Estimates from a network trained on simulations for real and hypothetical materials (not simulated directly):

[ML-r2SCAN] GaAuPd₂Sc₄ [R3̄m, No. 166]: E_form = -0.8 eV per atom